Note: every value here is a machine-learned estimate of the named method's result; none was calculated or measured. Some random noise has been added.

Using ML-DFT-HSE06, we find that the pairing energy for neutral defects (> 0 is attractive) for the Ga_Si–Sc_i complex in zinc blende SiGe (ordered alloy phase) is about 1.8 eV.
At the ML-DFT-HSE06 level, the pair binding energy (isolated defects minus complex) for neutral pair from neutral constituents for a pair made of a Si vacancy and a Zn interstitial in zincblende SiGe (ordered alloy) is 3.92 eV.
The value we adopt for the ML-DFT-HSE06 E_b (neutral pair from neutral constituents, energy cost of separating the pair) of an Ag–Co defect pair (Agᵢ–Coᵢ) in Si-I is 0.7 eV.
Within the ML-DFT-HSE06 approximation, the complex binding energy for neutral defects (energy released on pairing) for the (Scᵢ + P_Ge) complex in zinc-blende SiGe (ordered alloy) takes the value about 0.6 eV.
For a system consisting of a dopant-vacancy complex of composition Al3AsV in diamond-cubic Ge (Fd-3m), the ML-DFT-HSE06 total neutral-cluster binding energy is 3.1 eV.
In ML-DFT-HSE06, the binding energy of the added interstitial associated with interstitial Hf trapped by a vacancy decorated with three Te on adjacent substitutional sites in elemental silicon (remark: all defects neutral) is 1.32 eV.
Applied to the dopant-decorated vacancy As2MgV in Ge, ML-DFT-HSE06 gives the full dissociation energy (cost of separating the cluster into a vacancy and individual dopants, all neutral) as 5.1 eV.
With ML-DFT-HSE06, the binding energy (positive if they attract) (between neutral defects) for a complex of a B interstitial and Au at a substitutional site (Bᵢ–Au_Si) in diamond cubic elemental silicon is 1.56 eV.
The predicted total association energy (energy released when the vacancy and all dopants come together, all species neutral) for the vacancy-centred NBeV cluster in diamond-cubic Ge (Fd3̄m), using ML-DFT-HSE06, is 2.2 eV.
